Neural-network predictions for possibly hypothetical materials:

1. strontium thallium tin sulfide SrTl2SnS4 (I222): ML-r²SCAN high-frequency dielectric constant 6.39
2. yttrium hafnium oxide Y4Hf3O12 (P-1), niobium dopant on a hafnium site: ML-r2SCAN with HSE06 band edges (remark: further charges may be stable) (0/1−) thermodynamic transition level above the valence band edge 4.84 eV
3. AuSn4(010) (Ccce)/AlP(100) (F-43m): ML-r2SCAN+rVV10 (remark: this method failed a lab check) W_sep 1.28 J/m^2
4. Cs2TaO(P2O7) (Pnma): ML-r2SCAN+U hole effective mass 13.2 m_e